These calculated values have been blurred a little, so none is exact.

In approximate r2SCAN, the lowest energy found at a separation of 3.52 Å relative to the nearest-neighbor pair (charge state 0) associated with N on O's site next to Zn on Cu's site in Cu2O (Pn-3m) is -0.3 eV.
We consider a complex of a fluorine dopant on an oxygen site and a germanium dopant on an yttrium site (FO–GeY) in cubic Y2O3, for which the approximate r2SCAN lowest energy found at a separation of 4.47 Å relative to the nearest-neighbor pair (charge state +2) is 0.53 eV.
If approximate r2SCAN is used for Ga on Ge's site next to P on Ge's site in diamond-cubic Ge (Fd-3m), the resulting lowest energy found at a separation of 4.71 Å relative to the nearest-neighbor pair (charge state 0) is 0.2 eV.
We consider a complex of a chlorine dopant on an oxygen site and a lithium dopant on a gallium site (ClO–LiGa) in monoclinic Ga2O3, for which the approximate r2SCAN lowest energy found at a separation of 3.55 Å relative to the nearest-neighbor pair (charge state -1) is 1.53 eV.
The approximate r2SCAN value of the lowest energy found at a separation of 4.41 Å relative to the nearest-neighbor pair (charge state -1) for a complex of a carbon dopant on an oxygen site and a silicon dopant on a gallium site (CO–SiGa) in monoclinic Ga2O3 is about 0.31 eV.
The lowest energy found at a separation of 5.06 Å relative to the nearest-neighbor pair (charge state -1) obtained with approximate r2SCAN for a complex of a niobium dopant on a tungsten site and an oxygen dopant on a sulfur site (NbW–OS) in tungstenite (WS2) (#194) is 0.31 eV.
Using approximate r2SCAN, we find that the lowest energy found at a separation of 3.61 Å relative to the nearest-neighbor pair (charge state -3) for a complex of a fluorine dopant on an oxygen site and a tin-site vacancy (FO–VSn) in rutile SnO2 (remark: F_O–v_Sn can rearrange into a lower defect) is about 1.1 eV.
Approximate r2SCAN | a complex of substitutional germanium and substitutional phosphorus (GeC–PC) in cubic diamond (C) | lowest energy found at a separation of 3.56 Å relative to the nearest-neighbor pair (charge state +1) | -1.8 eV
Note on a complex of substitutional aluminum and substitutional aluminum (AlC–AlC) in diamond (C): lowest energy found at a separation of 3.56 Å relative to the nearest-neighbor pair (charge state -2) with approximate r2SCAN is -2.94 eV.
Modelling Ge on Ga's site next to Li on Ga's site in wurtzite GaN (P63mc) with approximate r2SCAN, one finds that the lowest energy found at a separation of 4.5 Å relative to the nearest-neighbor pair (charge state -1) is about 0.42 eV.
In this work, the lowest energy found at a separation of 4.04 Å relative to the nearest-neighbor pair (charge state -2) for a complex of a lanthanum dopant on a hafnium site and a nitrogen dopant on an oxygen site (LaHf–NO) in zircon-type HfSiO4 at the approximate r2SCAN level is -0.61 eV.
In this work, the lowest energy found at a separation of 4.54 Å relative to the nearest-neighbor pair (charge state -1) for Sr on Hf's site next to Ta on Hf's site in monoclinic HfO2 (P21/c) at the approximate r2SCAN level is about 0.1 eV.
Approximate r2SCAN puts the lowest energy found at a separation of 4.16 Å relative to the nearest-neighbor pair (charge state +2) for a complex of a chlorine dopant on an oxygen site and a hafnium dopant on an aluminum site (ClO–HfAl) in alpha-Al2O3 (#167) at -0.3 eV.
Method: approximate r2SCAN; property: lowest energy found at a separation of 3.62 Å relative to the nearest-neighbor pair (charge state -2); structure: a complex of an aluminum dopant on a silicon site and a nitrogen dopant on an oxygen site (AlSi–NO) in quartz (SiO2) (#154); value: -1.1 eV.
